Approximate values from a learned model for known or invented materials:

ML-r²SCAN+rVV10 run on NiAl(110)/lithium metasilicate-type Li2SiO3(100) stack (remark: this method failed a lab check) finished: work of separation = 0.50 J m-2
ML-r²SCAN+rVV10 run on Sn(100)/C(0001) (graphite type) stack (remark: this method failed a lab check) finished: work of separation = 0.38 J m-2